Estimates, from a fitted model

# ML-estimated energy gap [electron-volts]
Al0.3Cd0.9Sb0.1Te0.7 is 1.4
Ba3In6Te4W4O32 is 3.7
CoFe2O3.76S0.24 is 1.9
InV4Se8 is 0.18
EuMn1.6Ba0.4P2 is 0.48
Ta2K3CuSe12 is 1.4
Tm0.3Lu0.7FeO3 is 1.9
KScSe2 is 2.4
Sc3ZnAlS7 is 2.5
Sr3Ag6Bi2O9 is 2.3
La12GeO20 is 5.2
RbB15 (Imma) is 1.0
Bi3Se1.95S0.05NO11 is 3.6
K0.97Rb0.03LaTiO4 is 4.1
Ba0.04Eu1.96O3 (C2/m) is 4.3
NaI0.9Br0.1 is 5.6
LuFe2O3.92S0.08 is 0.9
GdLiFeO5 is 1.8
Cs1.8Rb0.2ReF6 is 3.0
Sr2CaAs2 is 1.7
NaYb0.6Ce0.4S2 is 2.5
CaTlO3 is 2.4
Sm4Sn2P2PtS16 is 2.0
Cd0.6Mn0.4BiS2Br (C2/m) is 1.6